These calculated values have been blurred a little, so none is exact

approximate HSE predicts that a fluorine–nitrogen defect pair (F_O–N_O) in θ-Al2O3 has a transition level above valence band (+2/+1) of 0.62 eV.

approximate HSE gives N on O's site next to a vacancy of O in HfO2 (Pca21) (remark: a level of N_O–v_O may be missing) a transition level above valence band (+1/0) of 4.09 eV.